ML estimates for real and hypothetical materials (not first-principles results).

ML-r²SCAN predicts that neutral v_La in orthorhombic La₂TiO₅ [Pnma, #62] (under lanthanum-rich conditions) has an energy of formation of 13.02 eV.

ML-r2SCAN+rVV10 gives neutral v_Te in tetragonal Pb₉As₂Te₆ [P4̄m2, #115] (under tellurium-rich conditions) an energy of formation of 1.94 eV.